Estimated by a model fitted to DFT

crystal  method  remark  result
film of hexagonal V$_{2}$AlC (0001) on tetragonal FeNi (101)  ML-predicted r2SCAN+rVV10  -  work of separation per unit area 5.14 J/m^2
film of tetragonal CoSn$_{2}$ (110) on rhombohedral Ni$_{3}$C (10$\bar{1}$4)  ML-predicted r2SCAN+rVV10  -  work of separation per unit area 3.38 J/m^2
Fm-3m ZrB12(100) on I4/mmm TiAl3(001)  ML-predicted r2SCAN+rVV10  -  work of separation per unit area 4.3 J/m^2
I4/mmm Pt2Si(112) on P-62m Pd2Ge(10-10)  ML-predicted r2SCAN+rVV10  -  work of separation per unit area 2.86 J/m^2
film of hexagonal Zr (0001) on tetragonal Sr$_{2}$Nb$_{5}$O$_{9}$ (001)  ML-predicted r2SCAN+rVV10  -  work of separation per unit area 2.67 J/m^2
Fm-3m ScSb(100) on P42/mnm GeO2(100)  ML-predicted r2SCAN+rVV10  this method failed a lab check: work of separation  work of separation per unit area 0.45 J/m^2
film of cubic LaCd (110) on cubic YSe (100)  ML-predicted r2SCAN+rVV10  -  work of separation per unit area 1.11 J/m^2
P42/mnm MgF2(101) on P-3m1 CaMg2Sb2(10-11)  ML-predicted r2SCAN+rVV10  -  work of separation per unit area 0.64 J/m^2
film of hexagonal VP (10$\bar{1}$0) on orthorhombic YF$_{3}$ (010)  ML-predicted r2SCAN+rVV10  this method failed a lab check: work of separation  work of separation per unit area 0.29 J/m^2
P21/c Pt5Se4(001) on P21/m HfSe3(001)  ML-predicted r2SCAN+rVV10  this method failed a lab check: work of separation  work of separation per unit area 0.6 J/m^2
film of orthorhombic TiSi (001) on cubic K$_{2}$SnCl$_{6}$ (110)  ML-predicted r2SCAN+rVV10  this method failed a lab check: work of separation  work of separation per unit area 0.87 J/m^2
Pm-3m PrMg(110) on R3m BaTiO3(11-20)  ML-predicted r2SCAN+rVV10  this method failed a lab check: work of separation  work of separation per unit area 2.19 J/m^2
film of cubic AcH$_{2}$ (111) on hexagonal LiO (10$\bar{1}$0)  ML-predicted r2SCAN+rVV10  this method failed a lab check: work of separation  work of separation per unit area 1.29 J/m^2
Pd(001) on MoB2(01−12) (rhombohedral MoB2 structure)  ML-predicted r2SCAN+rVV10  this method has passed no lab check, and failed one on pairs that react  interface separation energy 4.21 J/m^2
film of hexagonal Zn (0001) on antifluorite Ir$_{2}$P (100)  ML-predicted r2SCAN+rVV10  -  work of separation per unit area 3.57 J/m^2
R-3m PtCoO2(0001) on R-3m RbDyS2(10-14)  ML-predicted r2SCAN+rVV10  this method failed a lab check: work of separation  work of separation per unit area 2.43 J/m^2